an ML model of a learned potential predicts that amorphous Ga₀.₁₅Ge₀.₂₁As₀.₁₃S₀.₅₁ has a density ρ of 3.49 g/cm3. ML-DFT-r2SCAN predicts that Ta₅SnPd₃Se₁₂ (space group Pm3̄n) has a compression modulus of 85 GPa. ML-HSE06 + SOC gives InAs0.125P0.875/In0.6875Al0.3125P on In0.25Al0.75As(001) (remark: this method failed a lab check) a hole barrier from InAs₀.₁₂₅P₀.₈₇₅ into In₀.₆₈₇₅Al₀.₃₁₂₅P of 0.32 eV. ML-r2SCAN+rVV10 gives amorphous La57Bi24Zr19 oxide (remark: a learned potential made the glass) a density ρ of 6.63 g/cm3.